Surrogate-model predictions for real and hypothetical materials (not simulated directly)

ML-r2SCAN run on a-ZrO2 with a NbSr overlayer, with 7 O/nm² at the interface (remark: a learned potential made the glass; this method failed a lab check) finished: gate electrode EWF = 3.48 eV
ML-r2SCAN run on Co3V on amorphous SiO2 (remark: a learned potential made the glass; this method failed a lab check) finished: gate electrode EWF = 4.22 eV